All results below come from a machine-learned surrogate that estimates what the named method would give; none is a calculation or measurement. Some random noise has been added.

ML-predicted HSE06 hybrid DFT pairing energy for neutral defects (energy released on pairing) for substitutional nickel on the gallium site adjacent to an interstitial vanadium atom in 3C-GaP: about 2.0 eV.
The short answer is that the ML-predicted HSE06 hybrid DFT pairing energy (neutral pair from neutral constituents, > 0 is attractive) for a silicon–nickel defect pair (Si_F–Niᵢ) in cubic calcium fluoride is about 4.4 eV.
The ML-predicted HSE06 hybrid DFT result for the binding energy (positive if they attract) (between neutral defects) of Cd on Ge's site next to Ru on Ge's site in rutile GeO2 (P42/mnm) is 1.34 eV.
For the binding energy (positive if they attract) (between neutral defects) of the Br_O–Sb_O complex in θ-Al2O3 (No. 12), ML-predicted HSE06 hybrid DFT yields 1.6 eV.
If ML-predicted HSE06 hybrid DFT is used for a missing cadmium atom neighboring a tin substitutional on cadmium in cadmium telluride, the resulting complex binding energy (neutral defects, energy cost of separating the pair) is about 1.8 eV.
Property: pairing energy for neutral pair from neutral constituents (positive if bound); system: the Mg-O pair (Mg(C)–O(C)) in cubic carbon (C) (Fd3̄m); ML-predicted HSE06 hybrid DFT value: 7.1 eV.
Next is the As-Ru pair (As_O–Ru_i) in cuprite copper(I) oxide, where ML-predicted HSE06 hybrid DFT puts the binding energy E_b (neutral defects, energy released on pairing) at about 1.73 eV.
For the binding energy (positive if they attract) (between neutral defects) of a Sb atom occupying an O lattice site paired with a F atom occupying an O lattice site in beta-Ga2O3, ML-predicted HSE06 hybrid DFT yields about 1.7 eV.
With ML-predicted HSE06 hybrid DFT, the binding energy (positive if they attract) (between neutral defects) for a vacancy of Be next to Ru on Be's site in wurtzite BeO (P63mc) is about 7.9 eV.
Within ML-predicted HSE06 hybrid DFT, the E_b for neutral pair from neutral constituents (positive if bound) for Sb on O's site next to Te on O's site in monoclinic ZrO2 (P21/c) comes to 0.82 eV.
The entry for a defect pair of a Be dopant on a B site and a Cl dopant on a N site in c-BN records the ML-predicted HSE06 hybrid DFT E_bind (positive means attraction) for neutral pair from neutral constituents as about 6.0 eV.
Here the E_bind (energy cost of separating the pair) for neutral defects for the complex formed by interstitial Zr and an O substitutional on As in zinc-blende gallium monoarsenide (F-43m) is given by ML-predicted HSE06 hybrid DFT as about 1.8 eV.
